Estimated by a model fitted to DFT

Crystal & Theory & Remark & Work per unit area to separate the interface into two free surfaces [J/m²] \\
\hline
HZO(001) (P$\bar{1}$) [baddeleyite (001)] deposited on KLaO$_{2}$(10$\bar{1}$4) (R$\bar{3}$m) & ML-predicted r2SCAN+rVV10 & - & 1.63 \\
silver(110) (Fm$\bar{3}$m) deposited on zinc tin antimonide (110) (I$\bar{4}$2d) & ML-predicted r2SCAN+rVV10 & this method failed a lab check: work of separation & 1.27 \\
NdHg(111) (Pm$\bar{3}$m) deposited on niobium pentoxide (100) (C2/c) & ML-predicted r2SCAN+rVV10 & this method failed a lab check: work of separation & 1.95 \\
LaMg(100) (Pm$\bar{3}$m) deposited on cobalt aluminate (100) (Fd$\bar{3}$m) & ML-predicted r2SCAN+rVV10 & this method failed a lab check: work of separation & 3.47 \\